In place of calculations or measurements, all entries below give a machine-learned model's estimate of what the named method would yield. Some random noise has been added.

We consider interstitial F added to the dopant-decorated vacancy As4V in diamond cubic Si (Fd-3m), for which the estimated HSE incremental binding energy (separate cluster and interstitial minus the combined complex, all neutral) is about 0.7 eV.
The short answer is that the estimated HSE stepwise interstitial binding energy for a vacancy with three P on neighbouring lattice sites in diamond-cubic Ge (Fd-3m) with an extra Cr atom between lattice sites attached (remark: all defects neutral) is 3.4 eV.
Here the binding energy (positive if they attract) (between neutral defects) for the Re–Nb complex (Re_Si–Nb_Ge) in zinc-blende Si0.5Ge0.5 (F-43m, cubic, long-range-ordered alloy) is given by estimated HSE as 2.2 eV.
Q: What is the estimated HSE incremental interstitial binding energy for the complex formed when the O interstitial joins a vacancy with two Se on neighbouring lattice sites in Si-I (remark: all defects neutral)? A: 2.60 eV.
The estimated HSE result for the E<sub>b</sub> (isolated defects minus complex) for neutral defects of the Se<sub>Si</sub>-Mo<sub>Si</sub> associate in diamond cubic Si is about 1.7 eV.
According to estimated HSE, the complex binding energy (> 0 is attractive) for neutral defects for a pair made of substitutional palladium and an interstitial oxygen atom in Ge equals 0.46 eV.
Density functional theory with estimated HSE puts the pair binding energy (positive means attraction) for neutral defects for Hf on Ge's site next to Zr on Ge's site in diamond-cubic Ge (Fd-3m) at 2.0 eV.
In the case of an interstitial Cl atom added to the vacancy-centred Be2V cluster in diamond cubic Si (Fd-3m), the trapping energy (energy released when the neutral cluster binds one more neutral interstitial) from estimated HSE is 5.20 eV.
Evaluating the stepwise interstitial binding energy for one B atom in an interstitial position attached to a vacancy whose nearest neighbours include two S in α-Ge (remark: all defects neutral) with estimated HSE gives about 3.3 eV.
For the defect in diamond-cubic Ge (Fd-3m) made by adding W at an interstitial site to a cluster of three In substituted next to a vacancy, we find the estimated HSE capture energy (drop in energy on adding one neutral interstitial to the neutral cluster) to be about 2.30 eV.
Turning to Ca on Ge's site next to O on Si's site in zinc-blende SiGe (F-43m, an ordered alloy), the estimated HSE binding energy Eb (positive = bound) for neutral defects amounts to 3.67 eV.
